{"compound": "Bi1 Ga1 Ir1 La1", "space_group": "P1", "method": "ML-r2SCAN+rVV10", "ωp [eV]": 2.0}
{"compound": "Te-Si-Se-Sb glass (25 at.% Si, 25 at.% Se and 23 at.% Sb, balance Te)", "method": "ML-r2SCAN+D3", "remark": "a learned potential made the glass", "energy of formation (E_form) [eV/atom]": -0.1}